Machine-learning estimates, not calculations

Calculations on the C-on-Si substitution and substitutional Na on the Si site side by side in 4H-SiC with ML-HSE06 yield a binding energy, neutral complex from neutral partners of 0.98 eV.

With estimated HSE06, we obtain for an interstitial Cu atom and the Hf monovacancy on neighbouring sites in monoclinic HfO2 a charge-neutral pair binding energy of 6.87 eV.